Surrogate-model predictions

## zinc-blende InP [F-43m], As on In's site next to S on P's site
ML-estimated HSE06 results
pairing energy (As_In (q = 0) + S_P (q = +1) ⇌ (As_In–S_P) (q = +1), energy cost of separating the pair): 0.71 eV

## hafnon (HfO₄Si), pair made of P incorporated on the O sublattice and F incorporated on the O sublattice
surrogate HSE06 results
pairing energy (F_O (q = -1) + P_O (q = -1) ⇌ (F_O–P_O) (q = -2), energy cost of separating the pair): 0.18 eV

## Ga2O3 [C2/m], Re migration by the interstitial mechanism, β-phase, charge +1
ML-predicted HSE06 results
migration barrier: 1.46 eV

## Si, pair made of an interstitial Mn atom and an interstitial F atom
surrogate HSE06 results
pairing energy (Fᵢ (q = -1) + Mnᵢ (q = +1) ⇌ (Fᵢ–Mnᵢ) (q = 0), energy cost of separating the pair): 1.3 eV